YBiV2O8 (I-4m2) / ML-r²SCAN / ΔHf (incl. SOC): -2.7 eV per atom
NaPt2Ga4 (Pnma, #62) / ML-r²SCAN / ΔHf (incl. SOC): -0.6 eV per atom
GaTa5Co6 (Immm, #71) / ML-r²SCAN / ΔHf (incl. SOC): -0.2 eV per atom
Bi3RhO7 (C222_1, #20) / ML-r²SCAN / ΔHf (incl. SOC): -1.0 eV per atom
SrMgIrO6 (P312, #149) / ML-r²SCAN / ΔHf (incl. SOC): -1.7 eV per atom
Ba2BiLiSe6 (Cmmm) / ML-r²SCAN / ΔHf (incl. SOC): -1.2 eV per atom
FSn2 (Fd-3m) / ML-r²SCAN / ΔHf (incl. SOC): -1.0 eV per atom
Fr2GeCl6 (Fm-3m, #225) / ML-r²SCAN+rVV10 / ΔHf (incl. SOC): -1.7 eV per atom
FrGa3 (I-4m2) / ML-r²SCAN / ΔHf (incl. SOC): -0.2 eV per atom
PbAs2S4 (Cccm, #66) / ML-r²SCAN / ΔHf (incl. SOC): -0.3 eV per atom
Ce3Ag4Sn4 (Immm) / ML-r²SCAN / ΔHf (incl. SOC): -0.5 eV per atom
IrPt5 (P-62m, #189) / ML-r²SCAN / ΔHf (incl. SOC): 0.1 eV per atom